Surrogate-model predictions

When Ga on Zn's site next to interstitial Ni in zinc-blende ZnSe in F-43m is calculated with ML-predicted HSE, the pair binding energy ((Ga(Zn)-Ni(i)) (q = +1) formed from Ga(Zn) (q = +1) + Ni(i) (q = 0), > 0 is attractive) is 0.17 eV.